Machine-learning estimates for real and hypothetical materials

| Crystal | Symmetry | Case | Method | Remark | Result |
|---|---|---|---|---|---|
| HfW7 | P4/mmm, #123 | neutral V_W, W-rich | ML-r2SCAN | - | defect formation energy 3.7 eV |
| CoAl(110)/SrHfO3(001) interface | - | - | ML-r2SCAN+rVV10 | this method failed a lab check | separation work 1.5 J m⁻² |
| RbMo3Te3 | P63/m | - | ML-HSE06 | - | predicted E_gap 0.0 eV |
| Li3Ga4Ge6O18 | Cm, #8 | - | ML-r2SCAN+rVV10, averaged at 300 K | - | average hole effective mass 3 mₑ |
| Hg0.3125Cd0.6875Se/Zn0.375Cd0.25Mg0.375Se on Zn0.125Cd0.875Se(001) | - | - | ML-HSE06 + spin-orbit coupling | this method failed a lab check | barrier height for holes going from the first layer to the second layer 0.4 eV |
| PtGe(101)/TeO2(101) interface | - | - | ML-r2SCAN+rVV10 with HSE06 band edges | this method failed a lab check | barrier height Φ_Bn 1.7 eV |
| Hf3Pd15Sb2 | P4/mmm, #123 | - | ML-r2SCAN | - | formation enthalpy -0.7 eV atom⁻¹ |
| non-crystalline As25Lu11Se64 | - | - | ML-r2SCAN | a learned potential made the glass | static relative permittivity 12 |
| TaPd5Pt2 | Pbam, #55 | - | ML-r2SCAN | - | plasma frequency 3.5 eV |
| Ti7Zn3Fe2O21 | P1 | - | ML-r2SCAN+U | - | shear modulus of elasticity 68 GPa |
| Ba2Mg4Al2Pd3Pt3 | P4/mmm, #123 | - | ML-r2SCAN, from the Fermi surface | - | mean plasma frequency 4.1 eV |
| Dy15Nb3VSe20 | R-3m | - | ML-r2SCAN+rVV10 | - | incompressibility 82 GPa |
| V4O5(AsO4)2 | P1 | - | ML-r2SCAN | - | m_h* 9 mₑ |
| Ta2PdGa3 | P63/mmc | (10-12) surface | an ML model of the study of adsorption in HSE06 (starting from r2SCAN's structures) | - | hybrid-DFT (HSE06) adsorption energy for *H -0.8 eV |
| K8Ba4Bi3PH4 | P21, #4 | - | ML-r2SCAN+rVV10 | - | predicted E_gap 1.4 eV |
| ordered Mg0.75Hg0.25Te | P-43m, #215 | V_Mg, in the growth regime where the defect forms most readily | ML-r2SCAN+rVV10 with HSE06 band edges | further charges may be stable | energy of defect formation with the Fermi level at the gap centre 1.6 eV |
| Ca3HfP2Se2 | Cmmm, #65 | - | ML-r2SCAN+rVV10 | - | formation enthalpy -1.8 eV atom⁻¹ |
| Na15W4O20 | P-1, #2 | Na_W | ML-r2SCAN with HSE06 band edges | further charges may be stable | E(0/-1) - E_VBM 1.4 eV |
| GdIrO3 | R-3, #148 | - | ML-r2SCAN | - | shear modulus of elasticity 45 GPa |
| Mg2In2Bi | P-1, #2 | - | ML-r2SCAN+rVV10 | - | plasma frequency 6.1 eV |
| a-Fe72P18Zr10 | - | - | ML-r2SCAN | a learned potential made the glass; the modulus is about 15% above a fully relaxed glass's | E 140 GPa |
| Sr5Cu5P2N3(001) surface | Pbcn, #60 | - | ML-r2SCAN | - | surface energy σ 0.9 J m⁻² |
| Al2MoO6 | P42/mnm, #136 | - | ML-r2SCAN | without LO-TO splitting | maximum zone-center phonon frequency (no LO-TO splitting) 880 cm-1 |
| MgSnS3 | Pm-3m, #221 | - | ML-r2SCAN, quasi-harmonic to first order | - | α_V/3 at room temperature (r2SCAN) 14 ×10⁻⁶ K⁻¹ |